Predictions of a model fitted to DFT for real and hypothetical materials (not simulated directly).

When InAs0.5P0.5/InP0.875Sb0.125 on AlSb(110) is calculated with ML-HSE06 with spin–orbit coupling, the predicted band gap E_g of InP0.875Sb0.125 is 0.45 eV.
When the In0.3125Al0.6875As0.125P0.875/Al0.25Ga0.75As0.125Sb0.875 heterojunction on a (110) In0.045Ga0.955As substrate is calculated with ML-HSE06 with spin–orbit coupling, the predicted band gap E_g of Al0.25Ga0.75As0.125Sb0.875 is 0.61 eV.
We ran ML-HSE06 with spin–orbit coupling on the Al0.4375Ga0.5625As0.625P0.375/AlAs heterojunction on a (001) In0.77Ga0.23P substrate and found that its predicted band gap E_g of AlAs is 1.8 eV.
We ran ML-HSE06 with spin–orbit coupling on Si0.84375Ge0.15625/Si0.625Ge0.375 on Si0.90625Sn0.09375(001) and found that its predicted band gap E_g of Si0.625Ge0.375 is 0.9 eV.
We ran ML-HSE06 with spin–orbit coupling on the Al0.125Ga0.875P0.6875Sb0.3125/Ga0.6875Al0.3125As heterojunction on a (001) Zn0.625Cd0.375Se substrate and found that its predicted band gap E_g of Al0.3125Ga0.6875As is 1.3 eV.
When the AlSb0.625As0.375/Al0.375In0.625P heterojunction on a (110) GaAs substrate is calculated with ML-HSE06 with spin–orbit coupling, the predicted band gap E_g of In0.625Al0.375P is 2.0 eV.
We ran ML-HSE06 with spin–orbit coupling on the Al0.6875In0.3125Sb/In0.5Al0.5As0.25Sb0.75 heterojunction on a (001) In0.5625Ga0.4375Sb substrate and found that its predicted band gap E_g of In0.5Al0.5As0.25Sb0.75 is 0.7 eV.
We ran ML-HSE06 with spin–orbit coupling on the GaSb0.5625As0.4375/AlAs heterojunction on a (110) GaAs substrate and found that its predicted band gap E_g of AlAs is 1.9 eV.
When the Ga0.5In0.5As/Al0.625Ga0.375As0.5625P0.4375 heterojunction on a (001) Al0.3125Ga0.6875P substrate is calculated with ML-HSE06 with spin–orbit coupling, the predicted band gap E_g of Al0.625Ga0.375As0.5625P0.4375 is 1.8 eV.
When the Ga0.0625In0.9375As/In0.8125Ga0.1875As0.4375P0.5625 heterojunction on a (001) InP substrate is calculated with ML-HSE06 with spin–orbit coupling, the predicted band gap E_g of In0.8125Ga0.1875As0.4375P0.5625 is 1.0 eV.
When the In0.25Ga0.75As0.75Sb0.25/In0.3125Al0.6875As0.3125Sb0.6875 heterojunction on a (110) AlAs0.375Sb0.625 substrate is calculated with ML-HSE06 with spin–orbit coupling, the predicted band gap E_g of In0.3125Al0.6875As0.3125Sb0.6875 is 1.2 eV.
When the GaP0.125As0.875/AlSb heterojunction on a (001) InSb substrate is calculated with ML-HSE06 with spin–orbit coupling, the predicted band gap E_g of AlSb is 0.8 eV.
We ran ML-HSE06 with spin–orbit coupling on the Zn0.125Mg0.875S0.75Te0.25/Al0.75In0.25As heterojunction on a (001) GaAs substrate and found that its predicted band gap E_g of In0.25Al0.75As is 1.8 eV.
When the Ge/Al0.5In0.5As heterojunction on a (110) GaAs substrate is calculated with ML-HSE06 with spin–orbit coupling, the predicted band gap E_g of In0.5Al0.5As is 1.4 eV.
We ran ML-HSE06 with spin–orbit coupling on the InP/Mg0.3125Zn0.6875Se heterojunction on a (001) GaP substrate and found that its predicted band gap E_g of Zn0.6875Mg0.3125Se is 2.4 eV.
We ran ML-HSE06 with spin–orbit coupling on the Ga0.0625In0.9375As/In0.9375Al0.0625As0.625P0.375 heterojunction on a (001) GaSb substrate and found that its predicted band gap E_g of In0.9375Al0.0625As0.625P0.375 is 0.59 eV.
When the Ga0.0625In0.9375P/GaSb heterojunction on a (001) GaAs substrate is calculated with ML-HSE06 with spin–orbit coupling, the predicted band gap E_g of GaSb is 0.53 eV.
When Hg0.6875Cd0.0625Mg0.25S0.6875Te0.3125/Zn0.3125Mg0.6875Te on GaAs(001) is calculated with ML-HSE06 with spin–orbit coupling, the predicted band gap E_g of Zn0.3125Mg0.6875Te is 1.4 eV.
When the GaSb0.5As0.5/AlP0.625As0.375 heterojunction on a (110) GaAs substrate is calculated with ML-HSE06 with spin–orbit coupling, the predicted band gap E_g of AlAs0.375P0.625 is 2.0 eV.
When the Ga0.875In0.125As/Al0.8125In0.1875As heterojunction on a (001) InP substrate is calculated with ML-HSE06 with spin–orbit coupling, the predicted band gap E_g of In0.1875Al0.8125As is 1.7 eV.
When the In0.1875Al0.0625Ga0.75N/Ga0.9375Al0.0625N heterojunction on a (0001) GaN substrate is calculated with ML-HSE06 with spin–orbit coupling, the predicted band gap E_g of Al0.0625Ga0.9375N is 3.4 eV.
We ran ML-HSE06 with spin–orbit coupling on the In0.75Al0.1875Ga0.0625As/Al0.75In0.25As heterojunction on a (001) Al0.125Ga0.875Sb substrate and found that its predicted band gap E_g of In0.25Al0.75As is 1.2 eV.
We ran ML-HSE06 with spin–orbit coupling on the Al0.125Ga0.875As0.75P0.25/AlSb0.75As0.25 heterojunction on a (001) GaAs substrate and found that its predicted band gap E_g of AlAs0.25Sb0.75 is 0.9 eV.
We ran ML-HSE06 with spin–orbit coupling on the Ge0.59375Si0.40625/Ge0.125Si0.875 heterojunction on a (110) Si0.25Ge0.75 substrate and found that its predicted band gap E_g of Si0.875Ge0.125 is 0.9 eV.
We ran ML-HSE06 with spin–orbit coupling on In0.5625Al0.4375As0.1875P0.75Sb0.0625/In0.5625Al0.4375As0.75Sb0.25 on In0.3125Al0.6875As(001) and found that its predicted band gap E_g of In0.5625Al0.4375As0.75Sb0.25 is 1.0 eV.
We ran ML-HSE06 with spin–orbit coupling on the GaP/In0.125Al0.625Ga0.25P heterojunction on a (001) GaAs0.1875P0.8125 substrate and found that its predicted band gap E_g of In0.125Al0.625Ga0.25P is 2.2 eV.
We ran ML-HSE06 with spin–orbit coupling on In0.0625Ga0.9375As0.1875P0.8125/Al0.9375Ga0.0625As0.0625P0.9375 on Al0.9375Ga0.0625P(001) and found that its predicted band gap E_g of Al0.9375Ga0.0625As0.0625P0.9375 is 2.2 eV.
We ran ML-HSE06 with spin–orbit coupling on the Ge0.28125Si0.71875/Ge heterojunction on a (110) GaAs substrate and found that its predicted band gap E_g of Ge is 0.7 eV.
When Zn0.625Cd0.375Se/Zn0.5625Mg0.4375S0.4375Te0.5625 on InP(001) is calculated with ML-HSE06 with spin–orbit coupling, the predicted band gap E_g of Zn0.5625Mg0.4375S0.4375Te0.5625 is 2.3 eV.
We ran ML-HSE06 with spin–orbit coupling on GaP/In0.25Al0.75P on Si(110) and found that its predicted band gap E_g of In0.25Al0.75P is 1.8 eV.
We ran ML-HSE06 with spin–orbit coupling on the Al0.125Ga0.875As0.625P0.375/InP0.3125As0.6875 heterojunction on a (001) InP substrate and found that its predicted band gap E_g of InAs0.6875P0.3125 is 0.63 eV.
When the GaAs/Al0.625Ga0.375As0.75P0.25 heterojunction on a (110) GaAs substrate is calculated with ML-HSE06 with spin–orbit coupling, the predicted band gap E_g of Al0.625Ga0.375As0.75P0.25 is 2.0 eV.